At the ML-r²SCAN+U level, the (1 0 1) surface of Cd$_{2}$Rb$_{3}$F$_{7}$ (space group I4/mmm, no. 139) shows a valence band maximum below the vacuum level of 6.35 eV. According to ML-DFT (r2SCAN), the (0 1 0) surface of MoAl$_{39}$N$_{40}$ (space group Cm, no. 8) has a valence band maximum below the vacuum level of 4.02 eV. According to ML-DFT (r2SCAN), the (11-26) face of rhombohedral Na3AgN4O12 (space group No. 155) has a valence band maximum below the vacuum level of 5.76 eV. At the ML-DFT (r2SCAN) level, the (001) surface of HfZrN2IBr (space group P21/m) shows a valence band maximum below the vacuum level of 6.12 eV. At the ML-DFT (r2SCAN) level, the (1 0 0) surface of Bi$_{2}$S$_{3}$ (bismuth sulfide) (space group Aea2, no. 41) shows a valence band maximum below the vacuum level of 5.76 eV. At the ML-r²SCAN+rVV10 level, the (2 1 $\bar{1}$) surface of Cd$_{7}$Tl$_{2}$Te$_{10}$ (space group C2, no. 5) shows a valence band maximum below the vacuum level of 5.31 eV. At the ML-DFT (r2SCAN) level, the (0 1 0) surface of Sn$_{2}$CaO$_{5}$ (space group Cmcm, no. 63) shows a valence band maximum below the vacuum level of 6.40 eV. At the ML-r²SCAN+rVV10 level, the (11$\bar{2}$0) surface of Ca$_{2}$NaCs$_{8}$PH$_{12}$ (space group R3, no. 146) shows a valence band maximum below the vacuum level of 2.58 eV. According to ML-r²SCAN+rVV10, the (1 1 1) surface of Ga$_{3}$SmCaO$_{7}$ (space group Cmm2, no. 35) (remark: 4f levels left out) has a valence band maximum below the vacuum level of 6.03 eV. According to ML-r²SCAN+U, the (1 0 $\bar{1}$) surface of Fe$_{2}$ZnF$_{6}$ (space group P2$_{1}$/c, no. 14) has a valence band maximum below the vacuum level of 5.36 eV. According to ML-r²SCAN+rVV10, the (2 0 $\bar{1}$) surface of Ga$_{2}$AmTe$_{3}$ (space group C2/m, no. 12) has a valence band maximum below the vacuum level of 4.63 eV. At the ML-r²SCAN+D4 level, the (3 1 1) surface of C$_{4}$H$_{4}$Li$_{2}$O$_{6}$ (lithium tartrate) (space group C2, no. 5) shows a valence band maximum below the vacuum level of 6.41 eV. At the ML-DFT (r2SCAN) level, the (1 0 0) surface of Lu$_{2}$SiO$_{4}$Te (space group Pbcm, no. 57) shows a valence band maximum below the vacuum level of 5.41 eV. At the ML-r²SCAN+rVV10 level, the (100) surface of Mg2HgZnSe4 (space group I-42m) shows a valence band maximum below the vacuum level of 6.24 eV. According to ML-DFT (r2SCAN), the (0 1 0) surface of RaNi$_{2}$O$_{3}$ (space group Cmc2$_{1}$, no. 36) has a valence band maximum below the vacuum level of 3.00 eV. At the ML-DFT (r2SCAN) level, the (1 0 0) surface of BiBeRbSe$_{3}$ (space group Cmcm, no. 63) shows a valence band maximum below the vacuum level of 5.00 eV. According to ML-DFT (r2SCAN), the (1 2 0) surface of AlSbO$_{4}$ (aluminum antimonate) (space group P2$_{1}$2$_{1}$2, no. 18) has a valence band maximum below the vacuum level of 7.51 eV. At the ML-r²SCAN+rVV10 level, the (2 1 0) surface of La$_{2}$O$_{3}$ (lanthanum oxide) (space group Pbca, no. 61) shows a valence band maximum below the vacuum level of 4.98 eV. At the ML-r²SCAN+rVV10 level, the (1 2 2) surface of Sn$_{4}$Cu$_{8}$Mg$_{4}$Te$_{8}$Se$_{7}$S (space group P$\bar{1}$, no. 2) shows a valence band maximum below the vacuum level of 5.16 eV. According to ML-r²SCAN+rVV10, the (130) surface of Mg3SSe2 (space group Immm) has a valence band maximum below the vacuum level of 5.48 eV. According to ML-r²SCAN+rVV10, the (0 0 1) surface of Zn$_{2}$SrAs$_{2}$ (space group I4/mmm, no. 139) has a valence band maximum below the vacuum level of 2.19 eV. At the ML-DFT (r2SCAN) level, the (010) surface of RbMgAlH6 (space group Imma) shows a valence band maximum below the vacuum level of 4.85 eV. According to ML-DFT (r2SCAN), the (1 1 1) surface of AlNaCs$_{2}$F$_{6}$ (space group Fm$\bar{3}$m, no. 225) has a valence band maximum below the vacuum level of 6.33 eV. According to ML-DFT (r2SCAN), the (101) surface of Mg3Sb2 (space group P42/nmc) has a valence band maximum below the vacuum level of 4.41 eV. At the ML-r²SCAN+rVV10 level, the (1 0 $\bar{2}$) surface of Cu$_{3}$Al$_{3}$Si$_{6}$TeAs$_{2}$S$_{15}$ (space group P2, no. 3) shows a valence band maximum below the vacuum level of 5.46 eV. At the ML-DFT (r2SCAN) level, the (2 0 1) surface of PbSbO$_{4}$ (space group C2/m, no. 12) shows a valence band maximum below the vacuum level of 6.62 eV. According to ML-r²SCAN+rVV10, the (0 1 0) surface of Ba$_{3}$GeI$_{2}$ (space group Fddd, no. 70) has a valence band maximum below the vacuum level of 2.58 eV. At the ML-r²SCAN+rVV10 level, the (1 1 0) surface of AuRbO$_{2}$ (space group Cmcm, no. 63) shows a valence band maximum below the vacuum level of 3.65 eV. At the ML-r²SCAN+rVV10 level, the (1 0 0) surface of Be$_{27}$TeS$_{26}$ (space group F$\bar{4}$3m, no. 216) shows a valence band maximum below the vacuum level of 6.11 eV. At the ML-DFT (r2SCAN) level, the (1 0 0) surface of MoK$_{3}$N$_{3}$ (space group C2/m, no. 12) shows a valence band maximum below the vacuum level of 1.88 eV. According to ML-r²SCAN+rVV10, the (1 0 3) surface of MgBaSe$_{2}$ (space group Pnma, no. 62) has a valence band maximum below the vacuum level of 4.83 eV. According to ML-r²SCAN+rVV10, the (110) surface of Mg2CdTe3 (space group Cmc21) has a valence band maximum below the vacuum level of 6.07 eV.